Approximate values from a learned model (not first-principles results)

Calculations on orthorhombic Mg-Ti-Pd compound Mg5TiPd6 (Cmmm) with ML-r2SCAN yield a plasma frequency ωp of 4.56 eV. With ML-r2SCAN, we obtain for tetragonal Y3GaN (yttrium gallium nitride) (P-4m2) a plasma frequency ωp of 2.69 eV. Calculations on orthorhombic La-Fe-In compound La6Fe2In (Immm) with ML-r2SCAN yield a plasma frequency ωp of 1.71 eV. Calculations on rhombohedral Ba2Pt6ZnP (barium platinum zinc phosphide) (R-3m) with ML-r2SCAN yield a plasma frequency ωp of 2.63 eV. Calculations on rhombohedral Al-Ir-Rh-Au compound Al6Ir7Rh14Au9 (R-3m) with ML-r2SCAN yield a plasma frequency ωp of 3.87 eV. With ML-r2SCAN, we obtain for trigonal Cu-Zn-Al compound Cu4Zn3Al2 (P-3m1) a plasma frequency ωp of 7.84 eV. Calculations on orthorhombic Zr-Pt-Cu compound Zr4PtCu (Cmmm) with ML-r2SCAN yield a plasma frequency ωp of 3.65 eV. Calculations on Rb4NaMg3F12 (Im-3m) with ML-r2SCAN yield a plasma frequency ωp of 0.66 eV. With ML-r2SCAN, we obtain for tetragonal Zr-Fe-Pd compound Zr2FePd9 (P4/mmm) a plasma frequency ωp of 2.67 eV. With ML-r2SCAN, we obtain for tetragonal Zr-Pt-In compound Zr2Pt2In (P4/mbm) a plasma frequency ωp of 4.10 eV. Calculations on monoclinic CaK5O6 (calcium potassium oxide) (C2/m) with ML-r2SCAN yield a plasma frequency ωp of 0.79 eV. Calculations on tetragonal MgFe4Cu2SnPd2 (P4/mbm) with ML-r2SCAN yield a plasma frequency ωp of 4.63 eV. Calculations on monoclinic Mn2Ir3Ge (manganese iridium germanide) (C2/m) with ML-r2SCAN yield a plasma frequency ωp of 2.73 eV. Calculations on Zn2Ga7Co8Pd8 (I41/a) with ML-r2SCAN yield a plasma frequency ωp of 3.81 eV. With ML-r2SCAN, we obtain for tetragonal Y-Mn-Ru-Ir compound YMnRuIr (P4mm) a plasma frequency ωp of 4.35 eV. With ML-r2SCAN, we obtain for cubic Ti-Cu-Al compound Ti5Cu8Al3 (Pm-3m) a plasma frequency ωp of 3.28 eV. Calculations on tetragonal MgPd5Te2 (magnesium palladium telluride) (I4/mmm) with ML-r2SCAN yield a plasma frequency ωp of 3.65 eV. With ML-r2SCAN+rVV10, we obtain for monoclinic ScVAs4 (scandium vanadium arsenide) (C2/m) a plasma frequency ωp of 2.71 eV. With ML-r2SCAN, we obtain for tetragonal Sc-Ni-Au compound Sc2NiAu (P4/mmm) a plasma frequency ωp of 6.00 eV. Calculations on Pt5Sn (I-43m) with ML-r2SCAN yield a plasma frequency ωp of 3.50 eV. Calculations on triclinic Sr5LaAl4Tl4Zn9 (P1) with ML-r2SCAN yield a plasma frequency ωp of 2.93 eV. Calculations on Be3Al2FePt6 (R-3m) with ML-r2SCAN yield a plasma frequency ωp of 4.65 eV. With ML-r2SCAN, we obtain for orthorhombic Ag-Ga-Al compound Ag8GaAl4 (Amm2) a plasma frequency ωp of 5.60 eV. Calculations on Mg2LaNi3Ti6 (R-3m) with ML-r2SCAN yield a plasma frequency ωp of 2.05 eV. Calculations on tetragonal La-Ag-Zn compound La2AgZn7 (P-4m2) with ML-r2SCAN yield a r2SCAN plasma frequency of 4.43 eV. With ML-r2SCAN+rVV10, we obtain for Sr4TiGe2Bi6Se4 (P-6m2) a plasma frequency ωp of 3.46 eV. With ML-r2SCAN+rVV10, we obtain for Sn2Sc2BiSb (I4mm) a plasma frequency ωp of 4.55 eV. With ML-r2SCAN, we obtain for BaAlGe3 (Ibam) a plasma frequency ωp of 4.76 eV. Calculations on cubic Mn3MoPd8N2 (manganese molybdenum palladium nitride) (Pm-3m) with ML-r2SCAN yield a plasma frequency ωp of 2.79 eV. Calculations on monoclinic Sc-Pt-Al compound ScPt2Al2 (C2/m) with ML-r2SCAN yield a plasma frequency ωp of 4.42 eV. With ML-r2SCAN, we obtain for Zn3Ni2Au3 (Cmcm) a plasma frequency ωp of 5.29 eV. With ML-r2SCAN, we obtain for YPdGa2 (Cmcm) a plasma frequency ωp of 4.30 eV.